Machine-learning estimates for materials that may not exist

With ML-r2SCAN with HSE06 band edges, we obtain for GaAs (001) with a Mg2La overlayer (remark: this method failed a lab check) an electron Schottky barrier of 0.28 eV.